Estimated by a model fitted to DFT

* 4H-SiC, nearest-neighbour pair of Pt at a site normally held by Si and an interstitial Li atom: estimated HSE06 (remark: shallow levels aren't counted) 0/-1 thermodynamic level below the CBM 1.25 eV
* α-quartz SiO2, complex of Y substituting for Si and a Na interstitial: ML-HSE06 (remark: shallow levels aren't counted) transition level below conduction band (0/-2) 0.4 eV
* sapphire (Al2O3), Ga on Al's site next to P on O's site: estimated HSE06 (remark: shallow levels aren't counted) distance of the -1/-3 level below the conduction band 0.35 eV
* α-GaN, complex of Ga replacing a N atom and a Li_i interstitial: ML-HSE06 (remark: shallow levels aren't counted) distance of the +2/+1 level below the conduction band 1.95 eV
* β-Ga2O3, lutetium substituting for gallium next to a vacancy on the gallium site: ML-estimated HSE06 (remark: shallow levels aren't counted) charge transition level (+1/0) below the conduction band minimum 2.97 eV
* ferroelectric orthorhombic HfO2, complex of Si on the Hf site and a K interstitial: ML-estimated HSE06 (remark: shallow levels aren't counted) E_C − ε(+1/-1) 1.2 eV
* wurtzite ZnO, Br replacing an O atom beside substitutional Ag on the Zn sublattice: surrogate HSE06 (remark: shallow levels aren't counted) distance of the +1/0 level below the conduction band 1.79 eV
* bixbyite In2O3, substitutional Hf on the In site as a nearest neighbour of interstitial Mn: estimated HSE06 (remark: shallow levels aren't counted) distance of the +3/+2 level below the conduction band 1.05 eV
* C [Fd-3m], interstitial Cl beside Sn at a C site: surrogate HSE06 (remark: shallow levels aren't counted) transition level below conduction band (0/-1) 1.19 eV